Surrogate-model predictions

| Crystal | Theory | Remark | Result |
|---|---|---|---|
| Ba$_3$In$_2$O$_6$(001) (I4/mmm)/zinc indium selenide (100) (I-4) stack | estimated r2SCAN+rVV10 | - | separation work 0.3 J/m² |
| protactinium(101) (I4/mmm)/terbium(0001) (P6$_3$/mmc) stack | estimated r2SCAN+rVV10 | - | separation work 3.02 J/m² |
| hafnium disulfide (0001) (P-3m1)/strontium sulfide (100) (Fm-3m) stack | estimated r2SCAN+rVV10 | - | separation work 0.36 J/m² |
| K$_2$PtS$_2$(011) (Immm)/lithium iodide (110) (Fm-3m) stack | estimated r2SCAN+rVV10 | - | separation work 0.3 J/m² |
| P6/mmm TaB2(10-12) on Amm2 BaTiO3(100) | estimated r2SCAN+rVV10 | this method failed a lab check: work of separation | separation work 2.3 J/m² |
| ThIr$_5$(0001) (P6/mmm)/copper diselenide (101) (Pnnm) stack | estimated r2SCAN+rVV10 | - | separation work 2.99 J/m² |
| Pm-3m HfIr3(100) on R-3m CaCN2(01-12) | estimated r2SCAN+rVV10 | this method failed a lab check: work of separation | separation work 1.37 J/m² |
| indium monotelluride (110) (Fm-3m)/ScPt$_3$(110) (Pm-3m) stack | estimated r2SCAN+rVV10 | - | separation work 2.51 J/m² |
| platinum(111) on a Mo-terminated trimolybdenum silicide (110) substrate | estimated r2SCAN+rVV10 | this method has passed no lab check, and failed one on pairs that react | ideal work of separation (W$_{sep}$) 5.02 J/m² |
| nickel antimonide (0001) (P6$_3$/mmc)/FeCo(110) (Pm-3m) stack | estimated r2SCAN+rVV10 | - | separation work 3.5 J/m² |
| thallium(0001) on a Mo-terminated trimolybdenum silicide (001) substrate | estimated r2SCAN+rVV10 | this method has passed no lab check, and failed one on pairs that react | ideal work of separation (W$_{sep}$) 1.87 J/m² |
| zinc(10-10) (P6$_3$/mmc)/zirconium tritelluride (001) (P2$_1$/m) stack | estimated r2SCAN+rVV10 | - | separation work 0.59 J/m² |
| Ag(001) on Mo-ended MoB2(0001) (rhombohedral MoB2 structure) | estimated r2SCAN+rVV10 | this method has passed no lab check, and failed one on pairs that react | ideal work of separation (W$_{sep}$) 2.94 J/m² |
| VNi$_3$(001) (I4/mmm)/Cu$_6$Sn$_5$(001) (C2/c) stack | estimated r2SCAN+rVV10 | - | separation work 3.12 J/m² |
| copper gallium sulfide (110) (I-42d)/lanthanum copper oxyselenide (101) (P4/nmm) stack | estimated r2SCAN+rVV10 | - | separation work 0.61 J/m² |
| P4/nmm BaZrN2(001) on Fd-3m MgRh2O4(100) | estimated r2SCAN+rVV10 | - | separation work 2.72 J/m² |
| Fd-3m LaRu2(111) on P-31m SrSb2O6(11-20) | estimated r2SCAN+rVV10 | this method failed a lab check: work of separation | separation work 3.07 J/m² |
| Fm-3m Pd(100) on P-1 Bi4O7(010) | estimated r2SCAN+rVV10 | this method failed a lab check: work of separation | separation work 1.15 J/m² |
| ditantalum silicide (112) (I4/mcm)/LiPb(11-20) (R-3m) stack | estimated r2SCAN+rVV10 | - | separation work 2.06 J/m² |
| Fm-3m Al(111) on R-3m Y2C(0001) | estimated r2SCAN+rVV10 | - | separation work 2.42 J/m² |
| ZrRu(100) (Pm-3m)/indium germanate (010) (C2/m) stack | estimated r2SCAN+rVV10 | this method failed a lab check: work of separation | separation work 3.13 J/m² |
| In$_4$Sn$_3$O$_{12}$(100) (P-1)/Ag$_2$BaGeS$_4$(110) (I-42m) stack | estimated r2SCAN+rVV10 | - | separation work 1.37 J/m² |
| Nb$_4$N$_5$(100) (I4/m)/rubidium oxide (111) (Fm-3m) stack | estimated r2SCAN+rVV10 | this method failed a lab check: work of separation | separation work 0.62 J/m² |
| yttrium tetraboride (100) (P4/mbm)/ThNi$_2$(0001) (P6/mmm) stack | estimated r2SCAN+rVV10 | - | separation work 3.62 J/m² |